# Properties predicted by machine learning for materials that may not exist (not simulated directly)

ML-r2SCAN+U run on orthorhombic chromium thiophosphate (Imma) (remark: without LO-TO splitting) finished: highest phonon wavenumber at q = 0 (without LO–TO splitting) = 598 cm-1
ML-hybrid DFT (HSE06) run on rhombohedral H24TaV7O32 (R3m) finished: predicted E_gap = 4.15 eV
ML-r2SCAN+rVV10 run on hexagonal ordered GaSe0.5S0.5 (P-6m2), (10-10) face finished: surface energy γ = 0.78 J/m2
ML-r2SCAN+rVV10 run on monoclinic CaBi3Se6 (P2_1/m) finished: plasma frequency = 1.27 eV
ML-DFT (r2SCAN) run on orthorhombic Fe2Ir3Ge (Cmmm) finished: formation energy = -0.17 eV per atom
ML-HSEsol run on orthorhombic EuHgP4 (Pna2_1) finished: predicted E_gap = 0.78 eV
ML-r2SCAN+U run on orthorhombic Ca2IrO4 (Pbca), (001) face, from the bulk band edges finished: ionization potential = 2.96 eV
ML-r2SCAN+rVV10 run on IrTe2/1L-PtS2 junction finished: work of separation without relaxation = 0.33 J/m2